# Learned estimates of DFT results

When GaIn2P3 (Cc) is calculated with ML-GW (G₀W₀@r2SCAN), the estimated least direct gap with spin-orbit coupling is 1.66 eV.
We ran ML-HSE06 on W<sub>2</sub>YLaO<sub>8</sub>F<sub>2</sub> (C2, #5) and found that its estimated least direct gap with spin-orbit coupling is 5.99 eV.
We ran ML-HSE06 on TlK<sub>4</sub>F<sub>7</sub> (Cmc2<sub>1</sub>, #36) and found that its estimated least direct gap with spin-orbit coupling is 5.29 eV.
We ran ML-r2SCAN+rVV10 on Rb<sub>4</sub>F<sub>2</sub>BrCl (P2<sub>1</sub>, #4) and found that its estimated least direct gap with spin-orbit coupling is 5.02 eV.
We ran ML-r2SCAN+rVV10 on KCaSbI6 (P21/c) and found that its estimated least direct gap with spin-orbit coupling is 2.38 eV.
We ran ML-r2SCAN+rVV10 on PbHfSe3 (Pnma) and found that its estimated least direct gap with spin-orbit coupling is 1.08 eV.
When Ac<sub>2</sub>O<sub>3</sub> (Pccn, #56) is calculated with ML-r2SCAN, the estimated least direct gap with spin-orbit coupling is 3.43 eV.
When Bi<sub>3</sub>AlCa<sub>6</sub>SbAs<sub>3</sub> (P-1, #2) is calculated with ML-r2SCAN+rVV10, the estimated least direct gap with spin-orbit coupling is 0.75 eV.
When Ta2FeVSn2 (I-42d) is calculated with ML-r2SCAN, the estimated least direct gap with spin-orbit coupling is 0.51 eV.
When PdY<sub>3</sub>Rb<sub>3</sub>S<sub>8</sub> (R-3m, #166) is calculated with ML-HSE06, the estimated least direct gap with spin-orbit coupling is 1.52 eV.
When Ge13H32Br2N2O2 (P1) is calculated with ML-HSE06, the estimated least direct gap with spin-orbit coupling is 4.32 eV.
When ZrHo<sub>2</sub>CaN<sub>4</sub> (I-4m2, #119) is calculated with ML-r2SCAN (remark: 4f levels left out), the estimated least direct gap with spin-orbit coupling is 0.49 eV.